Compound  Symmetry  Method  Remark  Result
La0.5Y0.5Al0.75Sc0.25O3/NaTaxNb1−xO3 (x = 0.25) heterostructure, (001) orientation, at the in-plane lattice constant of AgNbO3  -  an ML model of a dielectric-dependent hybrid + spin-orbit coupling  this method failed a lab check  Ec(NaTa0.25Nb0.75O3) - Ec(La0.5Y0.5Al0.75Sc0.25O3) -3.2 eV
CaIn electrode on a-ZrO2  -  ML-r²SCAN  a learned potential made the glass; this method failed a lab check  EWF 3.6 eV
NiMoF6 (nickel molybdenum fluoride)  R-3  ML-r²SCAN  -  predicted energy gap 0.7 eV
Y6UO12 (yttrium uranium oxide)  R-3  ML-r²SCAN  -  static εr 16